Estimated by a model fitted to DFT

Crystal; Theory; Remark; Result
Nb4N5(001)/LaPb3(100) junction; ML-predicted r2SCAN+rVV10; -; ideal work of separation (W_sep) 2.03 J/m^2
WC(10-10)/PdGe(011) junction; ML-predicted r2SCAN+rVV10; -; ideal work of separation (W_sep) 2.22 J/m^2
Pnma ZrGe(110) on P6222 TaGe2(10-10); ML-predicted r2SCAN+rVV10; -; ideal work of separation (W_sep) 2.48 J/m^2
Mg(0001)/Mo2N(001) interface; ML-predicted r2SCAN+rVV10; this method has passed no lab check, and failed one on pairs that react; separation work 2.43 J/m^2
Fd-3m ScNi2(100) on P-3m1 ZrTe2(0001); ML-predicted r2SCAN+rVV10; -; ideal work of separation (W_sep) 1.65 J/m^2
NdSF(001)/AlInP2(112) [zincblende (110)] junction; ML-predicted r2SCAN+rVV10; -; ideal work of separation (W_sep) 0.6 J/m^2
Hf3AlN(001)/MgAl2O4(110) junction; ML-predicted r2SCAN+rVV10; this method failed a lab check: work of separation; ideal work of separation (W_sep) 1.75 J/m^2
MgMoN2(10-12)/TiPtGe(100) junction; ML-predicted r2SCAN+rVV10; -; ideal work of separation (W_sep) 2.57 J/m^2
Fm-3m Au(111) on I4/mcm Cr5B3(112); ML-predicted r2SCAN+rVV10; -; ideal work of separation (W_sep) 3.33 J/m^2
Ti3Al(0001)/GeSb2Te4(0001) junction; ML-predicted r2SCAN+rVV10; this method failed a lab check: work of separation; ideal work of separation (W_sep) 1.67 J/m^2
In(101)/NaCl(110) interface; ML-predicted r2SCAN+rVV10; this method failed a lab check: a work of adhesion's change between two substrates; separation work 0.34 J/m^2
GaP(110)/Ca3SnO(110) junction; ML-predicted r2SCAN+rVV10; -; ideal work of separation (W_sep) 0.98 J/m^2
P4/nmm LaCuOSe(100) on Pnma LaAsTe(001); ML-predicted r2SCAN+rVV10; -; ideal work of separation (W_sep) 1.03 J/m^2
Nb5Se4(100)/BAs(110) junction; ML-predicted r2SCAN+rVV10; this method failed a lab check: work of separation; ideal work of separation (W_sep) 1.09 J/m^2
Sm(0001)/TiRe(100) junction; ML-predicted r2SCAN+rVV10; -; ideal work of separation (W_sep) 4.06 J/m^2
YPt2(111)/Pd3Te2(010) junction; ML-predicted r2SCAN+rVV10; -; ideal work of separation (W_sep) 2.99 J/m^2